At the ML-r2SCAN+rVV10 level, WMo3Se2S6 [P-6m2] (remark: without LO-TO splitting) shows a highest-frequency Γ mode without LO–TO splitting of 465 cm^-1. At the ML-HSE06 level, Ba2BeTeO6 [Fm-3m] (remark: without LO-TO splitting) shows a highest-frequency Γ mode without LO–TO splitting of 768 cm^-1. At the ML-r2SCAN+rVV10 level, orthorhombic NaGdHgSe₃ [Cmcm] (remark: without LO-TO splitting) shows a highest-frequency Γ mode without LO–TO splitting of 201 cm^-1. According to ML-r2SCAN+rVV10, NbIrSe4 [Pmn21] (remark: without LO-TO splitting) has a highest-frequency Γ mode without LO–TO splitting of 295 cm^-1.